Estimates for ideal, clean interfaces

We ran ML-r2SCAN+rVV10 on P3121 IrGe4(0001) grown on Pnnm Zr2Se(010) and found that its ideal work of separation is 2.82 J m-2.

When Pa-3 palladium diantimonide (111) grown on P63/mmc molybdenum disulfide (0001) is calculated with ML-r2SCAN+rVV10 (remark: this method failed a lab check: work of separation), the ideal work of separation is 0.77 J m-2.

We ran ML-r2SCAN+rVV10 on Fm-3m Co2FeSi(110) grown on Pnma Ca3AsN(100) (remark: this method failed a lab check: work of separation) and found that its ideal work of separation is 1.66 J m-2.

When Cmce gallium(111) grown on P42/mnm CoGa3(100) is calculated with ML-r2SCAN+rVV10, the ideal work of separation is 2.01 J m-2.